Estimates from a network trained on simulations for known or invented materials:

Task: estimate the ML-r²SCAN result for MgAgAl₂ in Cmcm, #63 (remark: without LO-TO splitting).
Answer: highest optical phonon frequency at Γ 324 1/cm

Task: estimate the ML-r²SCAN result for the Ir₃Mo–a-ZrO₂ interface, with 2 interfacial O atoms per nm² (remark: a learned potential made the glass; this method failed a lab check).
Answer: effective metal work function 4.77 eV

Task: estimate the ML-r²SCAN+rVV10 result for SnBi₂ in C2/m, #12.
Answer: formation energy from the elements 0.08 eV per atom

Q: What does ML-r²SCAN give for the TiTa₂Cr (111) surface in P4/mmm, #123?
A: The workfunction is 4.43 eV.

Task: estimate the ML-r²SCAN result for La₃HfIn₄Au₁₀ in Cm, #8.
Answer: Drude plasma frequency 3.16 eV

Task: estimate the ML-r²SCAN+rVV10 result for Ba₂HOBr in P3m1, #156.
Answer: predicted energy band gap 3.73 eV

Task: estimate the ML-r²SCAN+U result for MgFeNbMo3O14 in P1.
Answer: predicted energy band gap 2.83 eV

Q: What does ML-r²SCAN+rVV10 give for P6/mmm LaGa2(10-11) on P-6m2 MoP(10-11) (remark: this method failed a lab check)?
A: The work of separation W_sep is 2.69 J/m^2.

Task: estimate the ML-r²SCAN result for a-Fe–Si–C–N (12 at.% Fe, 53 at.% Si, 8 at.% C and 27 at.% N, 2.808 g/cc) (remark: a learned potential made the glass).
Answer: DC dielectric constant 14.3

Q: What does ML-r²SCAN+U give for KV₄O₉ in Pc, #7 (absolute temperature 300 K)?
A: The isotope-pure lattice thermal conductivity (LTC) is 1.55 W/(m·K).

Q: What does ML-r²SCAN+rVV10 with HSE06 band edges give for MgV₂O₆(001) (C2/m) covered by Nb₂B₃(010) (Cmcm) (remark: this method failed a lab check)?
A: The n-type SBH is 0.55 eV.

Q: What does ML-r²SCAN give for Ca₂Y₂Zn₃ in R3̄m, #166?
A: The Drude plasma frequency is 2.67 eV.